| formula | space group | functional | remark | result |
|---|---|---|---|---|
| strontium nickel germanide (Sr2NiGe4) | Fd-3m, cubic | ML-r2SCAN+U | - | estimated band-gap energy 0.0 eV |
| C16H13F6N5O | P1, triclinic | ML-DFT-HSE06 | - | estimated band-gap energy 4.6 eV |
| Ca2MnTe4O10Cl2 | P-1, triclinic | ML-r2SCAN+U and HSE06 | - | static relative permittivity 13 |
| LuYSi2O7 | C2, monoclinic | ML-DFT-r2SCAN | - | static relative permittivity 9 |
| AgLaNiWO6 | P21 | ML-DFT-HSE06 | - | ε_∞ 4.9 |
| non-crystalline Ge17Ga9Se30Te44 | - | ML-r2SCAN+D3 | a learned potential made the glass | formation energy E_f -0.1 eV per atom |
| Ba3SrCa4Sn8O24 | C2/c | ML-DFT-r2SCAN | - | static relative permittivity 16 |
| barium yttrium sulfide (BaY6S8) | Fm-3m, cubic | ML-DFT-r2SCAN | - | heat of formation -2.3 eV per atom |